Surrogate-model predictions

compound	functional	remark	result
NdPt2(110) deposited on Al(100)	ML-predicted r2SCAN+rVV10	-	ideal work of separation (W_sep) 3.37 J/m2
V(100) deposited on Te2SO7(010)	ML-predicted r2SCAN+rVV10	this method failed a lab check: work of separation	ideal work of separation (W_sep) 1.25 J/m2
Ge(111) deposited on AgCuS(001)	ML-predicted r2SCAN+rVV10	-	ideal work of separation (W_sep) 1.88 J/m2
VB(010) deposited on LaMg(100)	ML-predicted r2SCAN+rVV10	-	ideal work of separation (W_sep) 2.81 J/m2
Ag(001) on TiAl-ended Ti3AlC(001) (antiperovskite structure)	ML-predicted r2SCAN+rVV10	this method has passed no lab check, and failed one on pairs that react	separation work 2.31 J/m2
WN(10-10) deposited on PtTe(0001)	ML-predicted r2SCAN+rVV10	-	ideal work of separation (W_sep) 0.58 J/m2
ZrNi3(0001) deposited on SrSn(010)	ML-predicted r2SCAN+rVV10	-	ideal work of separation (W_sep) 1.75 J/m2
Fm-3m Be2C(111) on Pnma SrCaSn(100)	ML-predicted r2SCAN+rVV10	-	ideal work of separation (W_sep) 0.65 J/m2
PbSe(100) deposited on PbS(111)	ML-predicted r2SCAN+rVV10	-	ideal work of separation (W_sep) 0.29 J/m2
Fe(110) on a SiC(10−10) (4H type) substrate	ML-predicted r2SCAN+rVV10	this method failed its lab check	separation work 3.66 J/m2
Be(10-10) deposited on PaAs(100)	ML-predicted r2SCAN+rVV10	-	ideal work of separation (W_sep) 1.99 J/m2
Ta2GaC(0001) deposited on Y5Si3(0001)	ML-predicted r2SCAN+rVV10	-	ideal work of separation (W_sep) 3.63 J/m2
Co2MnGa(111) deposited on Pd7Se4(010)	ML-predicted r2SCAN+rVV10	-	ideal work of separation (W_sep) 3.4 J/m2
Rh(111) on a rock salt-structured HfC(001) substrate	ML-predicted r2SCAN+rVV10	this method has passed no lab check, and failed one on pairs that react	separation work 3.8 J/m2
Y2SiO5(11-1) deposited on SrCaSi(001)	ML-predicted r2SCAN+rVV10	-	ideal work of separation (W_sep) 1.19 J/m2
NbPd3(112) deposited on HfRu(100)	ML-predicted r2SCAN+rVV10	-	ideal work of separation (W_sep) 4.28 J/m2
Pm-3m TmMg(100) on I4/mcm Ta2Si(112)	ML-predicted r2SCAN+rVV10	-	ideal work of separation (W_sep) 3.25 J/m2
Hf(0001) on a rhombohedral perovskite-structured LaAlO3(11−20) substrate	ML-predicted r2SCAN+rVV10	this method failed a lab check: a work of adhesion's change between two substrates	separation work 2.3 J/m2
Ag(100) deposited on PtGeSe(100)	ML-predicted r2SCAN+rVV10	this method failed a lab check: work of separation	ideal work of separation (W_sep) 1.61 J/m2
Rh2P(100) deposited on Ta2AlC(0001)	ML-predicted r2SCAN+rVV10	-	ideal work of separation (W_sep) 6.28 J/m2
PdCu3(110) deposited on ScAuSn(110)	ML-predicted r2SCAN+rVV10	this method failed a lab check: work of separation	ideal work of separation (W_sep) 3.06 J/m2
ZnAs(010) deposited on KLaO2(10-14)	ML-predicted r2SCAN+rVV10	-	ideal work of separation (W_sep) 0.83 J/m2
CuGaS2(101) deposited on cubic ZnS(110)	ML-predicted r2SCAN+rVV10	-	ideal work of separation (W_sep) 0.47 J/m2
Im-3m Na(111) on Fm-3m Al(111)	ML-predicted r2SCAN+rVV10	-	ideal work of separation (W_sep) 0.8 J/m2
ZrSi(010) deposited on Pd(111)	ML-predicted r2SCAN+rVV10	-	ideal work of separation (W_sep) 4.07 J/m2
Pm-3n V3Ge(100) on I4/mcm Zr2Si(001)	ML-predicted r2SCAN+rVV10	-	ideal work of separation (W_sep) 4.15 J/m2
In(101) on SnO2(101) (rutile structure)	ML-predicted r2SCAN+rVV10	this method failed a lab check: a work of adhesion's change between two substrates	separation work 1.35 J/m2
BaPd(010) deposited on BaMg2As2(10-11)	ML-predicted r2SCAN+rVV10	this method failed a lab check: work of separation	ideal work of separation (W_sep) 0.8 J/m2
P6/mmm ThNi2(10-11) on I4/m Zr5Te4(110)	ML-predicted r2SCAN+rVV10	-	ideal work of separation (W_sep) 1.66 J/m2
tetragonal YSi2(001) deposited on Hf(10-11)	ML-predicted r2SCAN+rVV10	-	ideal work of separation (W_sep) 3.77 J/m2
TaNi3(010) deposited on CrSb(10-10)	ML-predicted r2SCAN+rVV10	-	ideal work of separation (W_sep) 3.5 J/m2
AlAs(110) deposited on BaAgSb(10-10)	ML-predicted r2SCAN+rVV10	-	ideal work of separation (W_sep) 0.64 J/m2